{"compound": "K4Mg5Sn2Pt2", "space_group": "Ama2", "method": "ML-DFT-r2SCAN", "resistivity ρ at 300 K [μΩ cm]": 60}